Surrogate-model predictions:

We ran ML-r2SCAN on Ir3Pd on amorphous ZrO2 (remark: a learned potential made the glass; this method failed a lab check) and found that its metal gate effective work function is 4.80 eV.

We ran ML-r2SCAN on Mo3Ca on amorphous HfO2 with 2 O/nm² between them (remark: a learned potential made the glass; this method failed a lab check) and found that its metal gate effective work function is 3.37 eV.

We ran ML-r2SCAN on a Pt3La/amorphous ZrO2 gate stack (remark: a learned potential made the glass; this method failed a lab check) and found that its metal gate effective work function is 4.20 eV.

We ran ML-r2SCAN on Ca3Ti on amorphous HfO2 (remark: a learned potential made the glass; this method failed a lab check) and found that its metal gate effective work function is 3.26 eV.

When a SnIn/amorphous HfSiO4 gate stack, interfacial oxygen 4.5 nm⁻² is calculated with ML-r2SCAN (remark: a learned potential made the glass; this method failed a lab check), the metal gate effective work function is 4.88 eV.

We ran ML-r2SCAN on a MoV/amorphous HfO2 gate stack (remark: a learned potential made the glass; this method failed a lab check) and found that its metal gate effective work function is 3.81 eV.

When a largely disordered HfLu/amorphous ZrO2 gate stack, interfacial oxygen 4.5 nm⁻² is calculated with ML-r2SCAN (remark: a learned potential made the glass; this method failed a lab check), the metal gate effective work function is 3.43 eV.

When a crystalline Au3TlN4/amorphous ZrO2 gate stack, interfacial oxygen 4.5 nm⁻² is calculated with ML-r2SCAN (remark: a learned potential made the glass; this method failed a lab check), the metal gate effective work function is 4.92 eV.

When crystalline WZrC2 on amorphous Al2O3 is calculated with ML-r2SCAN (remark: a learned potential made the glass; this method failed a lab check), the metal gate effective work function is 3.86 eV.

When a largely disordered MoTl/amorphous ZrO2 gate stack, interfacial oxygen 2 nm⁻² is calculated with ML-r2SCAN (remark: a learned potential made the glass; this method failed a lab check), the metal gate effective work function is 4.24 eV.

When crystalline Ir3Ni on amorphous ZrO2 is calculated with ML-r2SCAN (remark: a learned potential made the glass; this method failed a lab check), the metal gate effective work function is 4.89 eV.

When a crystalline Hf3AlC4/amorphous HfO2 gate stack is calculated with ML-r2SCAN (remark: a learned potential made the glass; this method failed a lab check), the metal gate effective work function is 3.64 eV.

When a Lu3Ta/amorphous Al2O3 gate stack is calculated with ML-r2SCAN (remark: a learned potential made the glass; this method failed a lab check), the metal gate effective work function is 3.40 eV.

When a Zn3Ba/amorphous HfSiO4 gate stack is calculated with ML-r2SCAN (remark: a learned potential made the glass; this method failed a lab check), the metal gate effective work function is 3.62 eV.

When crystalline Si on amorphous Al2O3 is calculated with ML-r2SCAN (remark: a learned potential made the glass; this method failed a lab check), the metal gate effective work function is 3.93 eV.

We ran ML-r2SCAN on a crystalline Tl3Pd/amorphous SiO2 gate stack (remark: a learned potential made the glass; this method failed a lab check) and found that its metal gate effective work function is 3.77 eV.